Machine-learning estimates, not calculations

InGaSb2(112) [zincblende (110)] grown on GaSb(110) by ML-predicted r²SCAN+rVV10 → ideal work of separation 1.28 J/m²
Pm-3m YB6(110) on I4/mcm KN3(112) by ML-predicted r²SCAN+rVV10 (remark: this method failed a lab check: work of separation) → ideal work of separation 1.06 J/m²